(10-14)-oriented rhombohedral FeLaF₆ surface (R-3), from the bulk band edges by ML-HSE06 hybrid DFT → ionization energy 10.56 eV
monoclinic Th₃As₃BrF₂ (Cm) by ML-r2SCAN and r2SCAN+rVV10 → electronic permittivity 10.2
Lu3Ti on amorphous ZrO2 with 7 O/nm² between them by ML-r2SCAN meta-GGA (remark: a learned potential made the glass; this method failed a lab check) → effective work function 3.50 eV
VAlGe (Fdd2), Al and Ge on each other's sites, charge: 0 by ML-r2SCAN+rVV10 → energy to exchange two nearby atoms 0.40 eV
Ba4Bi3InO12 (Im-3m) by ML-r2SCAN meta-GGA → estimated band gap 0.00 eV
a-In₀.₄₃Ge₀.₃₁Hf₀.₂₆O₁.₇₈₅ by ML-r2SCAN with HSE06's shift (remark: a learned potential made the glass; this method failed a lab check) → estimated Tauc gap 3.44 eV
valentinite (Sb₂O₃), point defect Mn_{Sb}, in the growth limit that most favours this defect by ML-r2SCAN with HSE06 band edges (remark: further charges may be stable) → formation energy with Fermi level in mid gap 1.16 eV
orthorhombic ScZr₂C₃ (Immm) by ML-r2SCAN meta-GGA → plasma frequency 5.01 eV
interface of In₀.₃₁₂₅Ga₀.₆₈₇₅As₀.₇₅Sb₀.₂₅ with Al₀.₆₈₇₅In₀.₃₁₂₅As grown on In₀.₃₇₅Al₀.₆₂₅As(001) by ML-HSE06 with spin–orbit coupling (remark: this method failed a lab check) → electron barrier from the first layer into the second 0.64 eV
a-Mg₀.₁₁Si₀.₆₆S₀.₂₃ by ML-r2SCAN meta-GGA (remark: a learned potential made the glass) → static dielectric constant 12.3
tantalum nitride (10-10) [P-6m2] on top of orthorhombic dicalcium silicide (100) by ML-r2SCAN+rVV10 (remark: this method failed a lab check) → work of separation 1.22 J/m²
monoclinic copper germanium sulfide (010) on top of cubic zinc selenide (110) by ML-r2SCAN+rVV10 (remark: this method failed a lab check) → work of separation 0.92 J/m²
(001)-oriented monoclinic C₁₁H₁₆NO₅P surface (P2₁) by ML-r2SCAN meta-GGA → ionization energy 5.81 eV
rock-salt magnesium oxide (100)/chalcopyrite magnesium germanium phosphide (100) heterostructure by ML-r2SCAN+rVV10 with HSE06 band edges → valence offset (film less substrate) -2.09 eV
tetragonal ordered ZnSe₀.₅Te₀.₅ (P-4m2) by ML-r2SCAN+D4 → bulk modulus 57 GPa
(110)-oriented chalcopyrite ZnSiN₂ surface, from the bulk band edges by ML-HSE06 hybrid DFT → ionization energy 7.11 eV